Machine-learning estimates, not calculations

{"formula": "GeO2", "sg": "P3121", "case": "platinum migration by the interstitial mechanism, α-quartz, charge +1", "xc": "surrogate r2SCAN", "migration barrier [eV]": 0.65}
{"formula": "Sc2O3", "sg": "Ia-3", "case": "vacancy-mediated Br diffusion, bixbyite, on O's site, paired with a vacancy of O, charge +1", "xc": "ML-estimated HSE06", "migration barrier [eV]": 3.1}
{"formula": "WSe2", "case": "Ta interstitial with charge 0, bulk 2H", "xc": "ML-HSE06", "activation energy for migration [eV]": 1.81}
{"formula": "MgO", "case": "P(O) diffusing via V(O), q = +1, rock-salt", "xc": "surrogate r2SCAN", "long-range migration barrier [eV]": 3.12}
{"formula": "GaP", "sg": "F-43m", "case": "Hf interstitial with charge 0, zinc-blende", "xc": "ML-predicted r2SCAN", "hopping barrier for long-range diffusion [eV]": 1.49}
{"formula": "CdTe", "case": "interstitial P, q = +1, zinc-blende", "xc": "estimated r2SCAN", "kinetic barrier to long-range diffusion [eV]": 0.62}
{"formula": "Y3Al5O12", "sg": "Ia-3d", "case": "interstitial As diffusion, garnet, charge -1", "xc": "ML-predicted HSE06", "diffusion barrier [eV]": 0.73}
{"formula": "HfZrO4", "sg": "Pc", "case": "P_int with charge +1, ordered ferroelectric", "xc": "ML-estimated HSE06", "migration energy [eV]": 1.09}
{"formula": "AlAs", "sg": "F-43m", "case": "interstitial S diffusion, zinc-blende, charge -2", "xc": "ML-predicted r2SCAN", "migration barrier [eV]": 1.34}
{"formula": "3C-SiC", "case": "diffusing P interstitials in charge state +5", "xc": "ML-estimated r2SCAN", "migration enthalpy [eV]": 3.63}
{"formula": "zircon-type ZrSiO4", "case": "vanadium diffusing interstitially, singly positive", "xc": "ML-estimated HSE06", "migration barrier [eV]": 0.71}
{"formula": "C", "sg": "Fd-3m", "case": "Ca_C bound to a nearest-neighbour C vacancy with charge 0, diamond-cubic", "xc": "ML-predicted r2SCAN", "long-range migration barrier [eV]": 9.14}
{"formula": "GaSb", "sg": "F-43m", "case": "Si migration by the interstitial mechanism, zinc-blende, charge 0", "xc": "ML-r2SCAN", "kinetic barrier to long-range diffusion [eV]": 0.56}
{"formula": "MoS2", "case": "Ru in interstitial configuration in charge state 0, bulk 2H", "xc": "ML-predicted r2SCAN", "migration barrier [eV]": 1.36}
{"formula": "rhombohedral LaAlO3", "case": "Sn(i)^0", "xc": "estimated r2SCAN", "migration energy [eV]": 0.95}
{"formula": "LiTaO3", "case": "0 state of the S_O–V_O complex, rhombohedral", "xc": "ML-estimated r2SCAN", "migration barrier [eV]": 3.33}